Compound	Space group	System	Functional	Remark	(0/1-) CTL above the VBM [eV]
calcium tin fluoride CaSnF6	No. 148	vanadium substitutional on tin	ML-r2SCAN with HSE06 band edges	further charges may be stable	6.2
AgFSrTe	No. 129	vacant silver site	ML-r2SCAN with HSE06 band edges	further charges may be stable	0.0